# Output of a DFT surrogate for known or invented materials (not simulated directly)

Bi2Se2S (R-3m) was studied in ML-r2SCAN and r2SCAN+rVV10, where its static relative permittivity equals 56.7.

Within ML-DFT-HSE06, rhombohedral Pt2V4ZrThO18 (No. 161) is found to have a static relative permittivity of 11.0.

Within ML-DFT-r2SCAN, dehydrated K-natrolite (Al2K2Si3O10) is found to have a static relative permittivity of 6.8.

Within ML-r2SCAN and r2SCAN+rVV10, trigonal CuRb3Te2 (No. 159) is found to have a static relative permittivity of 6.33.

tetragonal ZrPrNaO4 (No. 129) was studied in ML-DFT-r2SCAN, where its static relative permittivity equals 21.3.

Ag4TeS (P4mm) was studied in ML-DFT-r2SCAN, where its static relative permittivity equals 14.2.

orthorhombic ordered Hg0.4Zn0.6S (No. 44) was studied in ML-r2SCAN and r2SCAN+rVV10, where its static relative permittivity equals 12.3.

Within ML-DFT-r2SCAN, monoclinic UPb2TeO8 (No. 14) is found to have a static relative permittivity of 22.5.

Within ML-r2SCAN and r2SCAN+rVV10, orthorhombic ordered Dy2Te0.5Se2.5 (No. 43) is found to have a static relative permittivity of 15.6.

Ba2MgZnP3 (R3) was studied in ML-DFT-r2SCAN, where its static relative permittivity equals 17.4.

Y4MgS7 (Cm) was studied in ML-DFT-r2SCAN, where its static relative permittivity equals 26.9.

Within ML-r2SCAN+rVV10, orthorhombic HfRb2P2 (No. 72) is found to have a static relative permittivity of 11.3.